| Formula | Space group | Functional | Remark | κ_ph,min [W/(m K)] |
|---|---|---|---|---|
| PrCaSi | P6_3/mmc, No. 194 | ML-r²SCAN | probably metallic, and in good metals electrons carry most of the heat | 0.636 |
| BaNa3Sr2N3 | P-6c2, No. 188 | ML-r²SCAN+rVV10 | - | 0.720 |
| Lu6Hf3Tl2Te3C5 | Cmmm, No. 65 | ML-r²SCAN | probably metallic, and in good metals electrons carry most of the heat | 0.649 |
| Au4Fe5Ge | P4/mmm, No. 123 | ML-r²SCAN | probably metallic, and in good metals electrons carry most of the heat | 0.708 |
| MnGeSnO6 | P4_2nm, No. 102 | ML-r²SCAN+U | - | 1.99 |
| Cr5Rh6Pt | Immm | ML-r²SCAN | probably metallic, and in good metals electrons carry most of the heat | 1.19 |
| copper tungstate | I4_1md, No. 109 | ML-r²SCAN+U | - | 1.35 |
| Ra3SrY8Cu4O20 | Pm, No. 6 | ML-r²SCAN | - | 1.12 |
| SrAgAlSe3 | P2_1/m, No. 11 | ML-r²SCAN | - | 0.540 |
| Pd5GeBi | P-43m | ML-r²SCAN | probably metallic, and in good metals electrons carry most of the heat | 0.636 |
| calcium uranate | I4_1/a, No. 88 | ML-r²SCAN | - | 1.00 |
| Ta5Be2Zn6Ga5 | Cmcm | ML-r²SCAN | probably metallic, and in good metals electrons carry most of the heat | 1.05 |
| La2PtAu | P2_1/m, No. 11 | ML-r²SCAN | probably metallic, and in good metals electrons carry most of the heat | 0.353 |
| Ca2Pt7InP3 | I-4m2, No. 119 | ML-r²SCAN | probably metallic, and in good metals electrons carry most of the heat | 0.690 |
| Li4ZnP2 | R3m, No. 160 | ML-r²SCAN | - | 1.40 |
| CuH10V4S16 | P-1, No. 2 | ML-r²SCAN+rVV10 | - | 0.623 |
| Al8Si3N4 | R-3m, No. 166 | ML-r²SCAN | probably metallic, and in good metals electrons carry most of the heat | 1.84 |
| BaCr2AsO10 | P-1, No. 2 | ML-r²SCAN | - | 0.767 |
| Ba5C4N6 | C2/c, No. 15 | ML-r²SCAN | - | 0.603 |
| Ti3VSe2 | P4mm | ML-r²SCAN+rVV10 | probably metallic, and in good metals electrons carry most of the heat | 0.89 |
| V2Zn2Ga | Cmcm, No. 63 | ML-r²SCAN | probably metallic, and in good metals electrons carry most of the heat | 1.10 |
| ScCoFe2C | P4/mmm, No. 123 | ML-r²SCAN | probably metallic, and in good metals electrons carry most of the heat | 1.40 |
| K6ZnHg2B4O12 | P-1, No. 2 | ML-r²SCAN | - | 0.688 |
| Zr2Ti3Al | P63/mmc | ML-r²SCAN | probably metallic, and in good metals electrons carry most of the heat | 0.95 |